Estimated by a model fitted to DFT

wurtzite GaN, nearest-neighbour configuration of the Li_Ga substitutional defect and a single Ag atom replacing Ga by ML-estimated HSE06 => binding energy (positive if they attract) (Ag_Ga(-1) + Li_Ga(-2) → Ag_Ga–Li_Ga(-3)) -0.44 eV